Estimates from a network trained on simulations for possibly hypothetical materials (not first-principles results).

CsK3Zr2As4O14 (R3) by ML-r²SCAN -> hydrostatic pressure coefficient of the energy gap 10 meV/GPa
InBiSr2O5 (Cmc2_1) by ML-r²SCAN -> hydrostatic pressure coefficient of the energy gap 11 meV/GPa
AlTlCaS4 (P-1) by ML-r²SCAN -> hydrostatic pressure coefficient of the energy gap 5 meV/GPa
HfDyO3 (P6_3cm) by ML-r²SCAN+U (remark: 4f levels left out) -> hydrostatic pressure coefficient of the energy gap 4 meV/GPa